Estimates for ideal, clean interfaces

- ZrGe₂ (001) covered by CaTi₂O₄ (001): ML-predicted r2SCAN+rVV10 work of separation W_sep 1.34 J m-2
- cubic CuI (110) covered by NdHg (110): ML-predicted r2SCAN+rVV10 (remark: this method failed a lab check: work of separation) work of separation W_sep 1.11 J m-2
- Mg (0001) covered by Lu (0001): ML-predicted r2SCAN+rVV10 work of separation W_sep 2.01 J m-2
- LuPd (100) covered by Mo₃Te₄ (101̄1): ML-predicted r2SCAN+rVV10 work of separation W_sep 2.4 J m-2
- Pm-3n Nb3Pt(110) on R-3m YOF(0001): ML-predicted r2SCAN+rVV10 (remark: this method failed a lab check: work of separation) work of separation W_sep 0.79 J m-2
- CdO (100) covered by PbSe (100): ML-predicted r2SCAN+rVV10 work of separation W_sep 0.75 J m-2
- LaNi₂ (100) covered by AuSn (0001): ML-predicted r2SCAN+rVV10 work of separation W_sep 3.01 J m-2
- Mg₂NF (001) covered by Ag (100): ML-predicted r2SCAN+rVV10 (remark: this method failed a lab check: work of separation) work of separation W_sep 1.22 J m-2
- V₃B₂ (110) covered by HfRu (111): ML-predicted r2SCAN+rVV10 work of separation W_sep 5.19 J m-2
- Fddd TiGe2(111) on R-3m PdCoO2(0001): ML-predicted r2SCAN+rVV10 work of separation W_sep 4.02 J m-2
- As₂Te₃ (100) covered by In (110): ML-predicted r2SCAN+rVV10 (remark: this method failed a lab check: work of separation) work of separation W_sep 0.46 J m-2
- P4/mmm TaRu(110) on Im-3m V(110): ML-predicted r2SCAN+rVV10 work of separation W_sep 5.12 J m-2
- CdTe (110) covered by SnS₂ (0001): ML-predicted r2SCAN+rVV10 work of separation W_sep 0.18 J m-2
- film of Zr (0001) on NaTaO₃ (010) (orthorhombic perovskite structure): ML-predicted r2SCAN+rVV10 (remark: this method failed a lab check: a work of adhesion's change between two substrates) work of separation W_sep 1.39 J m-2
- Pd₃B (001) covered by VRh₃ (100): ML-predicted r2SCAN+rVV10 work of separation W_sep 4.11 J m-2
- Ba₂OTe (001) covered by SiO₂ (110) (I4̄2d): ML-predicted r2SCAN+rVV10 work of separation W_sep 1.57 J m-2